To the reader: each result here is what a machine-learned model estimates the named functional would give, not a calculation or measurement. Some random noise has been added.

As for the Au_i defect at the Ge (110) face beneath a layer of Ag (fcc) (remark: an idealized interface), the segregation energy per atom (most stable interface position minus a position inside the semiconductor) with ML-estimated r2SCAN meta-GGA comes out at -1.6 eV.
In ML-estimated HSE06 hybrid DFT, the association energy (neutral defects, energy released on pairing) associated with a pair made of Cl on a lattice site and Li on a lattice site in Si is 3.6 eV.
Next is O-terminated delafossite-structured PtCoO<sub>2</sub> (0001) coated with Ni (001), with a sheet density of 4.2e14 nitrogen atoms per cm² at the boundary (remark: this method has passed no lab check, and failed one on pairs that react), where ML-estimated r²SCAN+rVV10 puts the separation energy per unit area (after relaxation, impurity kept on the side that minimizes the energy) at 2.9 J/m2.
In ML-estimated r2SCAN meta-GGA, the energy of segregation (dopant at the optimal interface site minus dopant in the semiconductor) associated with one phosphorus atom in place of a host Ge atom at the interface that Ge (001) forms with Er<sub>3</sub>Si<sub>5</sub> (remark: an idealized interface) is -1.8 eV.
We report the ML-estimated HSE06 hybrid DFT binding energy Eb (energy cost of separating the pair) for neutral pair from neutral constituents for a Cd atom occupying a Hf lattice site paired with the H interstitial in HZO (HfZrO4) (Pc, chemically ordered alloy) as 4.59 eV.
The ML-estimated r²SCAN+rVV10 value of the film-substrate work of separation (including relaxation, with the impurity remaining on the surface where it is more stable) for zircon-structured ZrSiO<sub>4</sub> (100) covered first with 1.25 ML of fluorine and then with Sn (100) (remark: this method failed a lab check: a work of adhesion's change between two substrates) is 1.09 J/m2.
With exchange and correlation described by ML-estimated HSE06 hybrid DFT, the total binding energy (energy released on assembling the neutral cluster from isolated neutral defects) for the vacancy-centred ZnBe3V cluster in diamond-cubic Ge (#227) is about 2.5 eV.
